| formula | space group | theory | phonon free energy Fph(100 K) [meV atom⁻¹] |
|---|---|---|---|
| tetragonal Sr₂CoO₃F | P4/nmm | ML-r2SCAN+U | 47 |